Task: estimate the ML-DFT-r2SCAN result for RbTlEr4Nb2W4O24 in P-1.
Answer: B0 55 GPa

Q: What does ML-DFT-r2SCAN give for amorphous Hf77Ge23 oxide (remark: a learned potential made the glass)?
A: The static relative permittivity is 16.0.

Q: What does ML-r2SCAN with HSE06 band edges give for an As substitutional on S (AsS) in orthorhombic AgPS in Pnma, orthorhombic (at the allowed chemical potentials that minimize its formation energy) (remark: further charges may be stable)?
A: The formation energy (EF = Eg/2) is 0.81 eV.

Task: estimate the ML-DFT-r2SCAN result for MoTa/a-HfO2, with 4.5 O/nm² at the interface (remark: a learned potential made the glass).
Answer: unrelaxed work of separation 3.19 J m-2

Task: estimate the ML-DFT-r2SCAN result for tetragonal Bi3AlPd12 in P4/mmm, tetragonal.
Answer: shear modulus 43.0 GPa

Task: estimate the ML-r2SCAN+rVV10 result for a neutral vacant Mg site (VMg) in triclinic Sc2MgCaTeSe4 in P-1, triclinic (Mg-rich conditions).
Answer: formation enthalpy 3.73 eV

Q: What does ML-DFT-PBEsol give for the (112) surface of Ni6InTe2 in I4mm?
A: The workfunction is 4.48 eV.

Task: estimate the ML-DFT-HSE06 result for glassy Al0.56Sc0.41Ta0.03O0.98N0.36 (remark: a learned potential made the glass).
Answer: estimated electronic band gap taking tail states into account 4.02 eV

Task: estimate the ML-DFT-HSE06 result for glassy Si0.63Mg0.37O0.94N0.46 (remark: a learned potential made the glass).
Answer: estimated electronic band gap taking tail states into account 4.28 eV

Task: estimate the ML-DFT-r2SCAN result for hexagonal Sc2Hf3LuSiGe2 in P63mc, hexagonal.
Answer: B0 105 GPa

Task: estimate the ML-RPBE result for the (211) surface of Zr3Ga2 in P4/mbm.
Answer: RPBE adsorption energy of O -3.06 eV

Q: What does ML-DFT-HSE06 give for KDySe2 in R-3m?
A: The high-frequency dielectric constant ε∞ is 4.92.

Task: estimate the ML-r2SCAN+rVV10 result for trigonal MgBr2(0001) on a hexagonal AlN(0001)A substrate, fit 2 (remark: this method failed a lab check).
Answer: separation work 0.38 J m-2

Q: What does ML-r2SCAN+rVV10 with HSE06 band edges give for 1L-WSe2 supported on Au(100) (remark: this method failed a lab check)?
A: The electron barrier height is 0.93 eV.

Q: What does ML-DFT-r2SCAN give for N solute in Rh at 500 K?
A: The grain-boundary segregation free energy ΔG_seg is -0.93 eV.

Q: What does ML-DFT-r2SCAN give for orthorhombic CaGa2Si2O7(OH)2·H2O in Pnma, orthorhombic?
A: The effective hole mass is 4.0 m_0.